formula  space group  system  functional  remark  defect formation energy at mid-gap [eV]
Al3GaO6  R-3  interstitial Ga, in the growth that favours it most  ML-r²SCAN with HSE06 band edges  further charges may be stable  4.53
monoclinic NaCaSiO₃(OH)  P2₁  lanthanum at the calcium position, defect formation energy minimized over growth conditions  ML-r²SCAN with HSE06 band edges  further charges may be stable  0.86